Learned estimates of DFT results for real and hypothetical materials.

compound & space group & functional & bulk modulus [GPa] \\
\hline
Pt2AgZn3 & Fddd & ML-DFT (r2SCAN) & 161 \\
YInCu & F-43m & ML-DFT (r2SCAN) & 73 \\